{"formula": "SrPdIn4", "sg": "Cmcm", "case": "(130) surface", "xc": "ML-r2SCAN", "electron work function [eV]": 3.75}
{"formula": "LiTlZn₁₄S₁₆ (lithium thallium zinc sulfide)", "sg": "P3m1", "xc": "ML-r2SCAN+rVV10", "hole mass [m0]": 1.11}
{"formula": "YLa(PO₄)₂", "sg": "I4̄m2", "xc": "ML-r2SCAN", "ε∞": 3.11}
{"formula": "monoclinic Ga₂Se₃(010) on top of monoclinic In₂Ge₂O₇(110)", "xc": "ML-r2SCAN+rVV10 with HSE06 band edges", "band offset VBM(film) − VBM(substrate) [eV]": 2.91}
{"formula": "intermetallic HfV₆Rh", "sg": "P4/nmm", "xc": "ML-r2SCAN", "plasma frequency [eV]": 3.89}
{"formula": "InIr₂S₄ (indium iridium sulfide)", "sg": "Fd3̄m", "case": "neutral iridium vacancy, Ir-rich", "xc": "ML-r2SCAN", "formation energy [eV]": 0.16}
{"formula": "CoPbSe₄O₁₀", "sg": "P2₁2₁2", "xc": "ML-HSE06", "predicted electronic band gap [eV]": 4.16}
{"formula": "monolayer PtS2 on Rh(100)", "xc": "ML-r2SCAN+rVV10 with HSE06 band edges", "remark": "this method failed a lab check", "n-type barrier height [eV]": 1.27}
{"formula": "Sr₂PtP (strontium platinum phosphide)", "sg": "P2₁/m", "xc": "ML-HSE06", "predicted electronic band gap [eV]": 0.00}
{"formula": "InPd₂Se₃ (indium palladium selenide)", "sg": "P3̄m1", "case": "neutral palladium vacancy, Pd-rich", "xc": "ML-r2SCAN", "formation energy [eV]": 1.37}
{"formula": "Ba₃P₄ (barium phosphide)", "sg": "Fdd2", "case": "at 300 kelvin", "xc": "ML-r2SCAN+rVV10", "kL (no isotope scattering) [W/(m K)]": 1.58}
{"formula": "SrB₂Te₄", "sg": "R3̄", "xc": "ML-r2SCAN", "shear modulus μ [GPa]": 6.0}
{"formula": "non-crystalline Ta₂O₅-TiO₂-SiO₂ (33.1 mol% TiO₂ and 23 mol% SiO₂, balance Ta₂O₅)", "xc": "ML-r2SCAN", "remark": "a learned potential made the glass", "predicted Eg including tail states [eV]": 3.33}
{"formula": "La16PtRh2Au3", "sg": "P2/m", "xc": "ML-HSE06", "predicted electronic band gap [eV]": 0.00}
{"formula": "BaSeS3", "sg": "Pnma", "xc": "ML-r2SCAN+rVV10", "bulk elastic modulus [GPa]": 33.9}
{"formula": "Nb₅C₂ (niobium carbide)", "sg": "C2/c", "xc": "ML-r2SCAN", "predicted electronic band gap [eV]": 0.00}